# Neural-network predictions for real and hypothetical materials (not simulated directly)

1. WN on amorphous ZrO2 with 2 O/nm² between them: ML-r²SCAN (remark: a learned potential made the glass) unrelaxed work of separation 3.61 J/m²
2. crystalline Sc gate electrode on amorphous ZrO2, interfacial oxygen 7 nm⁻²: ML-r²SCAN (remark: a learned potential made the glass) unrelaxed work of separation 4.16 J/m²